Learned estimates of DFT results for materials that may not exist:

NiCr2F12 (P-1) / ML-hybrid DFT (HSE06) / ε∞: 2.79
MgZnTe2 (I-42d), Co on Mg's site / ML-hybrid DFT (HSE06) (remark: further charges may be stable) / charge-state transition level (0/+) referenced to the VBM: 0.01 eV